Surrogate-model predictions for known or invented materials

Within ML-r2SCAN meta-GGA, Y2Hf4Sb3Pd9 (space group Pm) is found to have a formation energy of -0.9 eV/atom.